# Values estimated by a neural network for possibly hypothetical materials

Si (110) covered by Nb5Te4, with segregated Ag was studied in ML-r²SCAN, where its interfacial energy σ equals 0.84 J/m^2.